These calculated values have been blurred a little, so none is exact

α-Al2O3, C on Al's site next to Zr on Al's site / approximate HSE06 (remark: C_Al–Zr_Al(0) has rearranged away from the named sites) / ε(+2/0) measured down from the conduction band edge 4.03 eV